Surrogate-model predictions

ML-r2SCAN+rVV10 run on orthorhombic VB(010) on top of cubic LaMg₂(110) finished: W_sep = 2.91 J/m²
ML-r2SCAN+rVV10 run on monoclinic Nb₂Se(100) on top of trigonal SiTe₂(0001) finished: W_sep = 1.24 J/m²
ML-r2SCAN+rVV10 run on fcc Pd(111) on top of cubic Ir₃Ge₇(110) finished: W_sep = 3.51 J/m²
ML-r2SCAN+rVV10 run on cubic HfN(100) on top of tetragonal MnIr(110) finished: W_sep = 3.16 J/m²
ML-r2SCAN+rVV10 run on Pm-3m HoTl(110) on P63/mmc Zr2InN(10-10) finished: W_sep = 1.64 J/m²
ML-r2SCAN+rVV10 run on orthorhombic Sb₂S₃(100) on top of rhombohedral LaAlO₃(101̄4) finished: W_sep = 0.49 J/m²
ML-r2SCAN+rVV10 run on Fm-3m InTe(111) on Pmc21 ScAlN2(100) [wurtzite (11-20)] (remark: this method failed a lab check: work of separation) finished: W_sep = 0.9 J/m²
ML-r2SCAN+rVV10 run on cubic ThN(100) on top of rock-salt MgO(100) (remark: this method failed a lab check: work of separation) finished: W_sep = 0.62 J/m²
ML-r2SCAN+rVV10 run on Pm-3m MgAu(111) on Fm-3m CdO(100) (remark: this method failed a lab check: work of separation) finished: W_sep = 1.55 J/m²
ML-r2SCAN+rVV10 run on orthorhombic Pt₂Ge₃(100) on top of cubic LaH₂(111) finished: W_sep = 2.37 J/m²
ML-r2SCAN+rVV10 run on NaCl-type TbTe(100) on top of trigonal Ti₃O(0001) finished: W_sep = 2.13 J/m²
ML-r2SCAN+rVV10 run on orthorhombic ScSi(010) on top of bcc Cr(100) finished: W_sep = 2.31 J/m²
ML-r2SCAN+rVV10 run on B2 TbMg(110) on top of cubic BaO(100) (remark: this method failed a lab check: work of separation) finished: W_sep = 0.94 J/m²
ML-r2SCAN+rVV10 run on rhombohedral CuRhO₂(101̄1) on top of cubic InP(100) finished: W_sep = 2.18 J/m²
ML-r2SCAN+rVV10 run on α-Ta(111) on top of cubic MgAu(100) finished: W_sep = 3.52 J/m²
ML-r2SCAN+rVV10 run on orthorhombic LaRh(001) on top of 4H-CdBr₂(0001) (remark: this method failed a lab check: work of separation) finished: W_sep = 0.69 J/m²
ML-r2SCAN+rVV10 run on SiO₂(001) (P4₁2₁2) on top of cubic BeS(110) finished: W_sep = 1.39 J/m²
ML-r2SCAN+rVV10 run on hexagonal Ti₂GaC(0001) on top of orthorhombic Fe₃Al₂Si₄(001) finished: W_sep = 4.34 J/m²
ML-r2SCAN+rVV10 run on cubic Laves phase ScNi₂(100) on top of cubic SrTl(111) finished: W_sep = 2.04 J/m²
ML-r2SCAN+rVV10 run on P43212 Y2Ge2O7(001) on P2/c ZnWO4(010) finished: W_sep = 1.2 J/m²
ML-r2SCAN+rVV10 run on orthorhombic Pd₃B(001) on top of monoclinic Pb₂O₃(100) (remark: this method failed a lab check: work of separation) finished: W_sep = 1.42 J/m²
ML-r2SCAN+rVV10 run on scheelite-type CaZnF₄(001) on top of rhombohedral Bi₂Te₃(0001) finished: W_sep = 0.28 J/m²
ML-r2SCAN+rVV10 run on scheelite CaWO₄(101) on top of monoclinic Sr₂B₂O₅(100) finished: W_sep = 1.39 J/m²
ML-r2SCAN+rVV10 run on face-centered cubic Ni(110) on top of tetragonal BiOI(001) (remark: this method failed a lab check: work of separation) finished: W_sep = 0.9 J/m²